Output of a DFT surrogate for real and hypothetical materials

ML-r2SCAN+U and HSE06 gives BaMnMo2O8 [R-3, #148] an ε(0) of 10.7.
ML-r2SCANh gives HgAc2O4 [C2/m, #12] an ε(0) of 12.3.
ML-r2SCAN with HSE06 band edges gives the Mg_{Al} defect in Al4Y2Sr6O15 [C2, #5] (growth conditions giving the lowest defect formation energy) (remark: further charges may be stable) a midgap formation energy of 0.17 eV.
an ML model of a learned potential gives amorphous As37Ge10Sb53 a mass density (ρ) of 5.55 g/cm3.
ML-DFT-PBEsol gives Pt3Ni5 [Cmmm, #65] a shear elastic modulus of 102 GPa.
ML-r2SCAN, without spin-orbit coupling, averaged at 300 K, over all directions gives Zn4CsAs3 [P4/mmm, #123] an avg. mh* of 0.57 mₑ.
ML-DFT-r2SCAN gives amorphous Si61Ba26B13 oxide (remark: a learned potential made the glass) a static relative permittivity εr of 7.17.
ML-HSE06+SOC predicts that the junction between CdS and In0.5625Al0.4375P, pseudomorphic on InP(001) (remark: this method failed a lab check) has a conduction band offset Ec(In0.5625Al0.4375P) − Ec(CdS) of 0.69 eV.
ML-r2SCAN+rVV10 predicts that BaHgSiS4 [Ama2] has a compression modulus of 37.4 GPa.
an ML model of a dielectric-dependent hybrid+SOC gives the junction between β-In0.25Ga1.75O3 and β-Al1.25In0.25Ga0.5O3, pseudomorphic on β-Al1.25In0.25Ga0.5O3(010) (remark: this method failed a lab check) a valence band offset Ev(β-In0.25Ga1.75O3) − Ev(β-Al1.25In0.25Ga0.5O3) of 0.13 eV.
ML-r2SCAN+rVV10 gives a (101)-oriented surface of NdPrKCsBr8 [P4/nbm, #125] a γ_surf of 0.26 J m-2.
ML-DFT-r2SCAN predicts that Be6Pt2Si [Cm, #8] has a heat of formation of -0.42 eV/atom.
ML-RPBE gives the (0001) surface of TiV3Te8 [R-3m] a RPBE ΔE_ads(*N) of 1.55 eV.
ML-DFT-r2SCAN predicts that IrOs3GeSi3 [R-3, #148] has a shear elastic modulus of 92 GPa.
ML-r2SCAN with HSE06's shift predicts that amorphous 60.7HfO2-27ZrO2-7.3Lu2O3-5.1P2O5 (mol%) (remark: a learned potential made the glass; this method failed a lab check) has a predicted Tauc-plot optical bandgap of 5.37 eV.
ML-DFT-r2SCAN gives the (111) surface of Rh5GaSi [P4/mmm] a vacuum work function of 4.81 eV.